Values estimated by a neural network for possibly hypothetical materials (not calculations).

NiCuSn [P42/mmc] was studied in ML-DFT-r2SCAN, where its bulk modulus equals 131 GPa.
Within ML-DFT-r2SCAN, yttrium tantalum iridium antimonide (YTaIr<sub>2</sub>Sb<sub>2</sub>) [Pmn2<sub>1</sub>] is found to have an electron effective mass of 0.67 m_e.
Within ML-DFT-r2SCAN, the (001) face of strontium vanadium oxide (SrV<sub>8</sub>O<sub>18</sub>) [P2/c] (from the bulk band edges) is found to have an ionization potential of 5.04 eV.
non-crystalline HfO<sub>2</sub>–Ta<sub>2</sub>O<sub>5</sub>–Y<sub>2</sub>O<sub>3</sub> (60.1 mol% HfO<sub>2</sub>, 26.6 mol% Ta<sub>2</sub>O<sub>5</sub>, 13.3 mol% Y<sub>2</sub>O<sub>3</sub>) was studied in ML-DFT-r2SCAN (remark: a learned potential made the glass), where its static dielectric constant equals 19.1.
Within ML-r2SCAN+rVV10 with HSE06 band edges, the NaI(110)/Ca<sub>2</sub>Pt<sub>3</sub>O<sub>8</sub>(0001) heterojunction is found to have a valence offset (film less substrate) of -0.30 eV.
Within ML-DFT-r2SCAN, La3 O11 Sb1 Sr2 Ti1 [R3m] is found to have a bulk modulus of 134 GPa.
Within ML-DFT-PBEsol, intermetallic Mn<sub>2</sub>CuAl [P4mm] is found to have a formation energy of -0.07 eV/atom.
Within ML-r2SCAN+rVV10, non-crystalline Te<sub>40</sub>Ti<sub>38</sub>P<sub>12</sub>Si<sub>10</sub> (remark: a learned potential made the glass) is found to have a density of 4.86 g/cm³.
Within ML-DFT-r2SCAN, BaCa2Zn2 [Cmmm] is found to have an estimated band gap of 0.00 eV.
Within ML-DFT-r2SCAN, RaPrCuO4 [I4mm] (at 300 K) is found to have an isotopically pure lattice thermal conductivity of 3.5 W/(m K).
Within ML-r2SCAN+rVV10, gold aluminum selenide (AuAlSe<sub>2</sub>) [I-42m] (at 300 K) is found to have an isotopically pure lattice thermal conductivity of 3.11 W/(m K).
Within ML-DFT-r2SCAN, Au<sub>2</sub>Ga in contact with InP(100) is found to have an interface energy of 0.39 J/m².
beryllium indium sulfide (BeInS<sub>2</sub>) [R-3m] was studied in ML-DFT-HSE06, where its estimated band gap equals 0.00 eV.
Zr<sub>3</sub>Ga<sub>2</sub> in contact with GaAs(100) was studied in ML-DFT-r2SCAN, where its interface energy equals -0.18 J/m².
ordered Mg<sub>0.5</sub>Zn<sub>0.5</sub>O [Pna2<sub>1</sub>] was studied in ML-DFT-r2SCAN, where its static dielectric constant equals 7.0.
Cd2 Cr1 F12 Hf1 Li2 [P2<sub>1</sub>/c] was studied in ML-r2SCAN+U, where its hole mass equals 22.1 m_e.
magnesium lanthanum indium oxide (Mg<sub>6</sub>La<sub>2</sub>In<sub>4</sub>O<sub>15</sub>) [Cc] was studied in ML-DFT-r2SCAN, where its electronic permittivity by r2SCAN equals 3.97.
B2 Ga1 La1 O6 [P1] was studied in ML-DFT-r2SCAN, where its mean linear thermal expansion at 300 K equals 6.3 ppm/K.
Si<sub>S</sub> in cadmium sulfide (CdS<sub>2</sub>) [Pna2<sub>1</sub>] was studied in ML-DD-RSH-CAM (remark: further charges may be stable), where its transition level above valence band (+1/0) equals 1.05 eV.
Within ML-DFT-r2SCAN, As1 Ga2 Ru6 Si3 Y3 [C2/m] is found to have a shear modulus of 80 GPa.
Within ML-DFT-r2SCAN, Ga1 O6 Sc1 Te1 [P-31c] is found to have a static dielectric constant of 14.6.
Within an ML model of a dielectric-dependent hybrid+SOC, the NaTa<sub>0.25</sub>Sb<sub>0.75</sub>O<sub>3</sub>/KTa<sub>0.5</sub>Nb<sub>0.5</sub>O<sub>3</sub> heterojunction, coherently strained to (001)-oriented SrHf<sub>0.25</sub>Ti<sub>0.75</sub>O<sub>3</sub> (remark: this method failed a lab check) is found to have an electron barrier from the first layer into the second of -0.12 eV.
Within ML-r2SCAN+U, cesium copper nickel fluoride (Cs<sub>2</sub>Cu<sub>2</sub>NiF<sub>6</sub>) [C2/m] is found to have a formation energy of -2.16 eV/atom.
Bi2 C1 Nb2 O12 Ti1(11-1) surface [Pm] (from the bulk band edges) was studied in ML-DFT-HSE06, where its ionization potential equals 7.71 eV.
F-43m BeSe(110) on Fm-3m Rb2Te(111) was studied in ML-r2SCAN+rVV10 with HSE06 band edges, where its valence offset (film less substrate) equals -2.33 eV.
Within ML-r2SCAN+rVV10, Rb(XeF2)3(NF6) [P21] is found to have a hole mass of 16.1 m_e.
Within ML-r2SCAN+U, Ba1 Ni2 O8 P2(10-17) surface [R-3] is found to have a surface energy of 0.78 J/m2.
NbGa<sub>3</sub> in contact with Si(100), with Ge segregated at the interface was studied in ML-r2SCAN with HSE06 band edges (remark: this method failed a lab check), where its electron barrier equals 0.42 eV.
Within ML-r2SCAN+rVV10, Co3 Fe6 Ge1 Pd5 Sb6 [P1] is found to have a plasma frequency of 2.98 eV.
TaCr<sub>2</sub> in contact with Cd<sub>2</sub>SeTe(001) was studied in ML-DFT-r2SCAN, where its interface energy equals 0.97 J/m².
Within ML-r2SCAN with HSE06 band edges, hafnium-site vanadium in calcium hafnium oxide (Ca<sub>2</sub>Hf<sub>7</sub>O<sub>16</sub>) [R-3] (in the growth that favours it most) (remark: further charges may be stable) is found to have a formation energy with Fermi level in mid gap of 1.17 eV.
non-crystalline Sc<sub>43</sub>S<sub>34</sub>Ta<sub>23</sub> was studied in ML-DFT-r2SCAN (remark: a learned potential made the glass), where its static dielectric constant equals 17.7.